Compound & Symmetry & Theory & O adsorption energy (HSE06) [eV] \\
\hline
CrAsSe(001) surface & Pbca & an ML model of the study of adsorption in HSE06 (starting from r2SCAN+rVV10's structures) & 1.04 \\